Machine-learning estimates, not calculations

Compound & Functional & Remark & Work of separation [J/m²] \\
\hline
TiSi2(001) [Cmcm] covered by Cu(100) & estimated r2SCAN+rVV10 & - & 2.93 \\
SrCu2O2(100) covered by Ru5Si3(010) & estimated r2SCAN+rVV10 & this method failed a lab check: work of separation & 1.89 \\
LiOH(001) covered by GeAsSe(001) & estimated r2SCAN+rVV10 & - & 0.25 \\
Pm-3n V3Sb(100) on P4/mmm CoPt(100) & estimated r2SCAN+rVV10 & - & 4.47 \\
CrI3(0001) covered by NbP(101) & estimated r2SCAN+rVV10 & this method failed a lab check: work of separation & 0.51 \\
Pm-3m TiTc(100) on P42/mnm V8N(100) & estimated r2SCAN+rVV10 & - & 5.85 \\
NaCl(100) covered by SrMnO3(100) & estimated r2SCAN+rVV10 & - & 1.06 \\
InS(100) covered by Ni3Sn4(001) & estimated r2SCAN+rVV10 & this method failed a lab check: work of separation & 0.8 \\